Approximate values from a learned model for possibly hypothetical materials (not first-principles results):

We ran ML-r2SCAN+U on cubic MnFe5Sb2As4O24 (P2_13, no. 198) and found that its largest sphere-integrated spin magnetic moment is 4.10 Bohr magnetons. When orthorhombic Ca2CoPdO5 (Cmc2_1, no. 36) is calculated with ML-r2SCAN+U, the largest sphere-integrated spin magnetic moment is 2.34 Bohr magnetons. When monoclinic Cu3VO3 (C2/m, no. 12) is calculated with ML-r2SCAN+U, the largest sphere-integrated spin magnetic moment is 1.06 Bohr magnetons. When hexagonal Rb3Fe2Br9 (P6_3/mmc, no. 194) is calculated with ML-r2SCAN+U+rVV10, the largest sphere-integrated spin magnetic moment is 4.03 Bohr magnetons. When cubic AgCoIrFe (F-43m, no. 216) is calculated with ML-r2SCAN, the largest sphere-integrated spin magnetic moment is 3.17 Bohr magnetons. We ran ML-r2SCAN on Ta4Cu6PdAu (R-3m) and found that its largest sphere-integrated spin magnetic moment is 0.37 Bohr magnetons. When BaIrSn3 (Pm-3m) is calculated with ML-r2SCAN, the largest sphere-integrated spin magnetic moment is 0.24 Bohr magnetons. When orthorhombic Sr4Mn2PtO10 (Cmce, no. 64) is calculated with ML-r2SCAN+U, the largest sphere-integrated spin magnetic moment is 2.48 Bohr magnetons. We ran ML-r2SCAN+U on orthorhombic AcCr2AsO6 (Cmmm, no. 65) and found that its largest sphere-integrated spin magnetic moment is 2.59 Bohr magnetons. We ran ML-r2SCAN+rVV10 on monoclinic C8H10Cl2MnN4O2 (C2/c, no. 15) and found that its largest sphere-integrated spin magnetic moment is 4.24 Bohr magnetons. When ScFeRu4Ga2 (P4/mmm) is calculated with ML-r2SCAN, the largest sphere-integrated spin magnetic moment is 3.06 Bohr magnetons. We ran ML-r2SCAN on ScIrCo4In2 (P4/mmm) and found that its largest sphere-integrated spin magnetic moment is 1.63 Bohr magnetons.